crystal & functional & remark & Schottky barrier to the conduction band [eV] \\
\hline
silicon(110)–Pt$_{3}$In interface, with interfacial Sc & ML-r2SCAN with HSE06 band edges & this method failed a lab check & 0.62 \\
InGaP$_{2}$(001)–palladium silicide interface & ML-r2SCAN with HSE06 band edges & this method failed a lab check & 0.96 \\
VP4 on AlN(0001) & ML-r2SCAN with HSE06 band edges & this method failed a lab check & 2.16 \\
gallium nitride (0001)–tantalum monoboride interface & ML-r2SCAN with HSE06 band edges & this method failed a lab check & 0.95 \\
V5Si3 on H-terminated diamond(111) & ML-r2SCAN with HSE06 band edges & this method failed a lab check & 4.80 \\
In$_{2}$AsP(110)–Pd$_{3}$B interface & ML-r2SCAN with HSE06 band edges & this method failed a lab check & 0.00 \\
Pd2As on ZnO(0001) & ML-r2SCAN with HSE06 band edges & this method failed a lab check & 0.02 \\
gallium nitride (10$\bar{1}$0)–TaSn$_{2}$ interface & ML-r2SCAN with HSE06 band edges & this method failed a lab check & 0.87 \\
CdZnTe$_{2}$(001)–HfNi$_{2}$Ga interface & ML-r2SCAN with HSE06 band edges & this method failed a lab check & 0.65 \\
Cd$_{2}$SeTe(001)–zirconium monoarsenide interface & ML-r2SCAN with HSE06 band edges & this method failed a lab check & 0.02 \\
silicon(111)–Pt$_{2}$Te$_{3}$ interface, with interfacial Ge & ML-r2SCAN with HSE06 band edges & this method failed a lab check & 0.65 \\
β-Ga$_{2}$O$_{3}$(100)–ditantalum silicide interface & ML-r2SCAN with HSE06 band edges & this method failed a lab check & 0.28 \\